crystal & symmetry & functional & estimated E$_{gap}$ [eV] \\
\hline
Cs4Y2Te5S & Pm & ML-evGW0 & 2.34 \\
monoclinic TiSbS$_2$ & C2/c, no. 15 & ML-DFT-HSE06 & 0.00 \\
orthorhombic ordered Ba$_{0.75}$Sr$_{0.25}$Al$_4$SnTe$_8$ & Pmm2, no. 25 & ML-DFT-HSE06 & 1.68 \\
tetragonal Ti$_5$Hf$_4$GeS$_{20}$ & I$\bar{4}$2d, no. 122 & ML-G0W0 with spin-orbit coupling & 1.45 \\
monoclinic Cs$_2$TlGaTe$_4$ & C2, no. 5 & ML-GW (G₀W₀@r²SCAN) & 2.10 \\
monoclinic PbGa$_{15}$Te$_8$S$_{16}$ & Cm, no. 8 & ML-HSEsol & 1.39 \\
hexagonal PoO$_2$ (polonium(IV) oxide) & P6$_3$/mmc, no. 194 & ML-DFT-HSE06 & 1.61 \\
tetragonal Hg$_2$BeSe$_2$At$_2$ & P$\bar{4}$m2, no. 115 & ML-DFT-HSE06 & 1.13 \\
monoclinic CdCuGe$_4$O$_{10}$ & C2, no. 5 & ML-DFT-HSE06 & 3.90 \\
hexagonal Ac$_3$ScO$_2$ & P$\bar{6}$2m, no. 189 & ML-DFT-HSE06 & 0.00 \\
triclinic Ba$_3$La$_2$O$_6$ & P$\bar{1}$, no. 2 & ML-G₀W₀@HSE06 with spin-orbit coupling & 4.91 \\
monoclinic Mn$_2$Hg$_3$Au$_3$F$_{25}$ & P2$_1$, no. 4 & ML-DFT-HSE06 & 2.71 \\